Surrogate-model predictions for known or invented materials (not calculations)

| crystal | symmetry | case | functional | remark | result |
|---|---|---|---|---|---|
| body-centered cubic Ta | - | isolated W impurity | ML-r²SCAN | - | heat of solution from its element -0.2 eV |
| Sn on amorphous HfSiO4 | - | - | ML-r²SCAN | a learned potential made the glass | unrelaxed work of separation 0.3 J/m² |
| YAl | #57 | - | ML-r²SCAN | - | resistivity at 300 K 81 μΩ cm |
| amorphous La₅₆H₄₄ (mass density 1.882 g cm⁻³) | - | - | ML-r2SCAN+rVV10 | a learned potential made the glass | formation energy -0.5 eV/atom |
| PdSe2O7 | Cmcm | - | ML-r2SCAN+rVV10 | - | shear modulus 13 GPa |
| Ga₃AcO₆ | #148 | - | ML-HSE06 | - | estimated band gap 4.5 eV |
| Pb(111) on LiYF4(101) (scheelite structure) | - | - | ML-r2SCAN+rVV10 with HSE06 band edges | - | electron barrier 3.8 eV |
| HgₓMg₁₋ₓTe (x = 0.5)/MgS₁₋ₓTeₓ (x = 0.625) heterojunction on CdTe(001) | - | - | ML-HSE06 + SOC | this method failed a lab check | hole barrier from the first layer into the second 0.5 eV |
| Zn₃BeSe₄ | #160 | native Be interstitial | ML-r2SCAN with HSE06 band edges | further charges may be stable | transition level above valence band (+1/0) 2.3 eV |
| Nb₂MoCN₂ | #187 | - | ML-r²SCAN | - | bulk modulus 345 GPa |
| Bi2TiO5 | Pnma | interstitial Ti, in the growth that favours it most | ML-r2SCAN with HSE06 band edges | further charges may be stable | formation energy with Fermi level in mid gap 1.7 eV |
| P6/mmm YSi2(10-10) on Pm-3m CsHgF3(100) | - | - | ML-r2SCAN+rVV10 | this method failed a lab check | work of separation 2.6 J/m² |
| amorphous Te₇₁Se₂₂Si₄Ge₃ | - | - | ML-r2SCAN+D3 | a learned potential made the glass | formation energy 0.1 eV/atom |
| amorphous P₂O₅-CaO (molar ratio 57.5:42.5) | - | - | ML-r²SCAN | a learned potential made the glass | static dielectric constant 6.3 |
| ThBC | P4122 | - | ML-r2SCAN+rVV10 | - | shear modulus 83 GPa |
| α-Ga₂O₃(0001)–ZrSi interface | - | - | ML-r²SCAN | - | interface energy -2.8 J/m² |
| PtPb4 on ZnTe(001) | - | - | ML-r²SCAN | - | interface energy 0.4 J/m² |
| Sn₁₆TeH₁₀SO₂ | #4 | - | ML-r2SCAN+rVV10 | - | hole mass 0.7 m_e |
| Sc₅Sn₂O₁₂ | #12 | - | ML-PBE0 | - | estimated band gap 0.7 eV |
| CdAg7FeV7F48 | C2/m | - | ML-HSE06 | - | estimated band gap 0.5 eV |
| Fm-3m Pt(110) on R-3m CuGaO2(01-12) | - | - | ML-r2SCAN+rVV10 with HSE06 band edges | this method failed a lab check | electron barrier 1.2 eV |
| K₂GaIrO₆ | #8 | (010) surface plane | ML-r²SCAN | - | ionization potential 5.1 eV |
| ZnO(0001)–Ni₃Ge interface | - | - | ML-r²SCAN | - | interface energy 1.6 J/m² |
| (Lu,V)O_x-inserted amorphous SiO₂/HfO₂ (inserted cations: 75% Lu, 25% V) | - | - | ML-r²SCAN | a learned potential made the glass; this method failed a lab check; the HfO2 is largely crystalline | threshold shift -0.17 V |